Output of a DFT surrogate for materials that may not exist.

| Formula | Space group | Functional | Valence-band spin-splitting coefficient α [eV Å] |
|---|---|---|---|
| KPaAs2 | R-3m, rhombohedral | ML-r2SCAN + spin-orbit coupling | 0.0000 |